a (112)-oriented Ba2 Cd1 F6 surface in I4/mmm (from the bulk band edges) was studied in ML-r2SCAN+U, where its ionization potential equals 7.72 eV. Within ML-r2SCAN+rVV10, a Ba₂ZnO₃(001) (C2/c)/WSe₂(0001) (P6₃/mmc) stack (remark: this method failed a lab check) is found to have an ideal work of separation of 0.39 J/m2. Within an ML model of the study of adsorption in HSE06+D4 (starting from r2SCAN+rVV10's structures), a (100)-oriented Bi6 Se8 V1 surface in P1 is found to have a CO adsorption energy (HSE06+D4) of -0.28 eV. Cu2 Li2 O3 in C2 (300 K) was studied in ML-r2SCAN+U, where its isotope-pure lattice thermal conductivity (LTC) equals 8.6 W m-1 K-1. Within ML-r2SCAN+rVV10, Ra2P2O7 in Fd-3m is found to have a shear modulus of 41.9 GPa. Within ML-r2SCAN with HSE06 band edges, As-site S in As1 Lu1 Ni1 in F4̄3m (remark: further charges may be stable) is found to have a (0/−) acceptor level above the valence band of 0.66 eV. Within an ML model of a dielectric-dependent hybrid + SOC, CaHfO3/Sr0.5Pb0.5HfO3 on CaTiO3(001) (remark: this method failed a lab check) is found to have a band offset CBM(second layer) − CBM(first layer) of -1.72 eV. Within ML-r2SCAN+rVV10, the monolayer MoS₂/ZrSiS interface is found to have a work per unit area to rigidly separate the interface of 0.30 J/m2.